According to ML-r2SCAN with HSE06 band edges, Li_Sr in SrMgGe (Pnma, no. 62) (in the growth regime where the defect forms most readily) (remark: further charges may be stable) has a formation energy with the Fermi level at midgap of 0.33 eV. At the ML-r2SCAN+rVV10 with HSE06 band edges level, N on S's site in Hf3ZrS8 (R-3m) (in the growth that favours it most) (remark: further charges may be stable) shows a formation energy with the Fermi level at midgap of 1.23 eV. At the ML-r2SCAN with HSE06 band edges level, Hᵢ in BaF₂ (Fm3̄m, no. 225) (in the growth regime where the defect forms most readily) (remark: further charges may be stable) shows a formation energy with the Fermi level at midgap of 1.40 eV. At the ML-r2SCAN with HSE06 band edges level, La_Rh in LaRhSe₃ (Pnma, no. 62) (in the growth regime where the defect forms most readily) (remark: further charges may be stable) shows a formation energy with the Fermi level at midgap of 2.09 eV. At the ML-r2SCAN with HSE06 band edges level, Si on Ga's site in AgGaSe2 (I-42d) (in the growth that favours it most) (remark: further charges may be stable) shows a formation energy with the Fermi level at midgap of 0.36 eV. According to ML-r2SCAN with HSE06 band edges, Cuᵢ in YF₃ (P6₃/m, no. 176) (in the growth regime where the defect forms most readily) (remark: further charges may be stable) has a formation energy with the Fermi level at midgap of 1.54 eV. At the ML model of the study of a defect (r2SCAN, against HSE06's band edges) level, Hᵢ in Mg₂Sn₃O₈ (P6₃mc, no. 186) (remark: further charges may be stable) shows a defect formation enthalpy at mid-gap E_F under the growth conditions most favourable to the defect of -0.55 eV. At the ML-r2SCAN with HSE06 band edges level, Mo on Pd's site in Pd2Pt3Se8 (Pbam) (in the growth that favours it most) (remark: further charges may be stable) shows a formation energy with the Fermi level at midgap of 1.22 eV. According to ML-r2SCAN+rVV10 with HSE06 band edges, Cl_S in In₃PS₃ (Cmc2₁, no. 36) (in the growth regime where the defect forms most readily) (remark: further charges may be stable) has a formation energy with the Fermi level at midgap of -0.14 eV. According to an ML model of the study of a defect (r2SCAN+rVV10, against HSE06's band edges), interstitial H in Bi2S3 (Pnma) (remark: further charges may be stable) has a defect formation enthalpy at mid-gap E_F under the growth conditions most favourable to the defect of 0.47 eV. According to ML-r2SCAN with HSE06 band edges, Li_Mg in MgSn₂O₃ (Pnma, no. 62) (in the growth regime where the defect forms most readily) (remark: further charges may be stable) has a formation energy with the Fermi level at midgap of -0.04 eV. At the ML-r2SCAN with HSE06 band edges level, interstitial Ca in Ca2Nb3O8 (C2/m) (in the growth that favours it most) (remark: further charges may be stable) shows a formation energy with the Fermi level at midgap of 2.22 eV. According to an ML model of the study of a defect (r2SCAN+rVV10, against HSE06's band edges), Hᵢ in Ca₂BiI (R3̄m, no. 166) (remark: further charges may be stable) has a defect formation enthalpy at mid-gap E_F under the growth conditions most favourable to the defect of 1.06 eV. At the ML-r2SCAN with HSE06 band edges level, Al_Si in Ca₂SiO₄ (I4/mmm, no. 139) (in the growth regime where the defect forms most readily) (remark: further charges may be stable) shows a formation energy with the Fermi level at midgap of -1.78 eV. At the ML model of the study of a defect (r2SCAN, against HSE06's band edges) level, Rb_Hf in Ag₂HfGeO₅ (C2/m, no. 12) (remark: further charges may be stable) shows a defect formation enthalpy at mid-gap E_F under the growth conditions most favourable to the defect of 3.23 eV. According to ML-r2SCAN+rVV10 with HSE06 band edges, V_P in LiBe₄P₃ (Cm, no. 8) (in the growth regime where the defect forms most readily) (remark: further charges may be stable) has a formation energy with the Fermi level at midgap of 2.08 eV. According to an ML model of the study of a defect (r2SCAN, against HSE06's band edges), Mn_Lu in LuNbO₄ (C2/c, no. 15) (remark: further charges may be stable) has a defect formation enthalpy at mid-gap E_F under the growth conditions most favourable to the defect of 0.86 eV. At the ML-r2SCAN with HSE06 band edges level, Pt on Ag's site in Ag3VS4 (P-43m) (in the growth that favours it most) (remark: further charges may be stable) shows a formation energy with the Fermi level at midgap of 1.55 eV. According to ML-r2SCAN+rVV10 with HSE06 band edges, V_S in Ag₂Al₂Te₃S (C2, no. 5) (in the growth regime where the defect forms most readily) (remark: further charges may be stable) has a formation energy with the Fermi level at midgap of 1.53 eV. According to ML-r2SCAN with HSE06 band edges, N_O in HgPa₂O₆ (Pbcn, no. 60) (in the growth regime where the defect forms most readily) (remark: further charges may be stable) has a formation energy with the Fermi level at midgap of 3.88 eV. At the ML model of the study of a defect (r2SCAN, against HSE06's band edges) level, Au on Ga's site in Ga3AlP4 (I-42m) (remark: further charges may be stable) shows a defect formation enthalpy at mid-gap E_F under the growth conditions most favourable to the defect of 1.63 eV. At the ML model of the study of a defect (r2SCAN, against HSE06's band edges) level, Cuᵢ in Sc₂SiO₅ (C2/c, no. 15) (remark: further charges may be stable) shows a defect formation enthalpy at mid-gap E_F under the growth conditions most favourable to the defect of 2.25 eV. At the ML-r2SCAN with HSE06 band edges level, Hᵢ in AgBi₄F₁₃ (I4̄, no. 82) (in the growth regime where the defect forms most readily) (remark: further charges may be stable) shows a formation energy with the Fermi level at midgap of 1.25 eV. According to ML-r2SCAN with HSE06 band edges, Cl_O in La₂Te₃O₁₂ (P3̄m1, no. 164) (in the growth regime where the defect forms most readily) (remark: further charges may be stable) has a formation energy with the Fermi level at midgap of 1.42 eV. According to ML-r2SCAN+rVV10 with HSE06 band edges, Li_Bi in LiBi₂Se₃Cl (P2₁/m, no. 11) (in the growth regime where the defect forms most readily) (remark: further charges may be stable) has a formation energy with the Fermi level at midgap of 0.87 eV. At the ML model of the study of a defect (r2SCAN+rVV10, against HSE06's band edges) level, Feᵢ in InSiTe₃ (P3̄1m, no. 162) (remark: further charges may be stable) shows a defect formation enthalpy at mid-gap E_F under the growth conditions most favourable to the defect of 0.91 eV. At the ML-r2SCAN with HSE06 band edges level, Ca_Mg in Mg₅OS₄ (I4̄m2, no. 119) (in the growth regime where the defect forms most readily) (remark: further charges may be stable) shows a formation energy with the Fermi level at midgap of 0.73 eV. According to an ML model of the study of a defect (r2SCAN+rVV10, against HSE06's band edges), Pt_Ge in GeSeS (P2₁/c, no. 14) (remark: further charges may be stable) has a defect formation enthalpy at mid-gap E_F under the growth conditions most favourable to the defect of 2.02 eV. At the ML-r2SCAN with HSE06 band edges level, Na_Sr in SrWO₄ (I4₁/a, no. 88) (in the growth regime where the defect forms most readily) (remark: further charges may be stable) shows a formation energy with the Fermi level at midgap of 0.13 eV. According to an ML model of the study of a defect (r2SCAN, against HSE06's band edges), Hᵢ in δ-LiAlO₂ (remark: further charges may be stable) has a defect formation enthalpy at mid-gap E_F under the growth conditions most favourable to the defect of 2.91 eV. According to an ML model of the study of a defect (r2SCAN+rVV10, against HSE06's band edges), Rh_Si in Ag₂CdSiTe₄ (I4̄2m, no. 121) (remark: further charges may be stable) has a defect formation enthalpy at mid-gap E_F under the growth conditions most favourable to the defect of 2.15 eV. According to ML-r2SCAN with HSE06 band edges, Cu on Zn's site in Zn3SiO5 (P4/nmm) (in the growth that favours it most) (remark: further charges may be stable) has a formation energy with the Fermi level at midgap of 0.48 eV.